Values estimated by a neural network for possibly hypothetical materials (not first-principles results).

ML-r2SCAN+rVV10 predicts that the Sr-Hf-Bi compound SrHfBi₂ (space group R3̄m) has a vF,rms of 5.92 ×10⁵ m/s.
ML-DFT (r2SCAN) gives the Gd-Zn-Cu-Ru compound Gd₂Zn₂Cu₂Ru (space group Cmmm) a vF,rms of 4.12 ×10⁵ m/s.